## La<sub>2</sub>Cu<sub>5</sub>Hg<sub>5</sub>Bi<sub>3</sub>S<sub>15</sub> [P2<sub>1</sub>/c, No. 14]
ML-r²SCAN results
ε<sub>∞</sub> (r2SCAN): 10.1

## Mg<sub>4</sub>B<sub>6</sub>O<sub>12</sub>Te [I-43m, No. 217]
ML-r²SCAN results
ε<sub>inf</sub>: 3.10